Properties predicted by machine learning for known or invented materials (not simulated directly)

ML-r²SCAN run on YNiCuCo (R3m) finished: bulk modulus = 113 GPa
ML-r²SCAN run on Ba2Au4Si3Sb (P-4m2) finished: bulk modulus = 79 GPa
ML-r²SCAN run on Ti4Rh4Pt5 (I4/m) finished: bulk modulus = 238 GPa
ML-r2SCAN+rVV10 run on Sr3Sc6Pu2Te16 (P-3m1) finished: bulk modulus = 33.9 GPa
ML-r²SCAN run on SrCdGaTaO6 (Pc) finished: bulk modulus = 183 GPa
ML-r2SCAN+rVV10 run on Ho3TiInSb2Te3 (C2/c) finished: bulk modulus = 58 GPa
ML-r2SCAN+rVV10 run on Pr2CdO4 (Pnma) finished: bulk modulus = 101 GPa
ML-r²SCAN run on Zn4Ni5Ge2B4O5 (P4/mbm) finished: bulk modulus = 143 GPa